# Values estimated by a neural network (not simulated directly)

When Bi2CuRuO6 [I4/m] is calculated with ML-r²SCAN, the bandwidth of the spin-wave dispersion is 114 meV.

When LaZn3 (10-10) [P6_3/mmc] is calculated with ML-r²SCAN, the half the trace of the surface stress tensor (tensile positive) is 0.9 N/m.

We ran ML-r²SCAN on HfMo [Imma] and found that its maximum plasma frequency is 6.1 eV.

When ZnSeF6 [P-1] is calculated with ML-r²SCAN+rVV10 and HSE06, the frequency of the most intense IR-active phonon is 387 cm-1.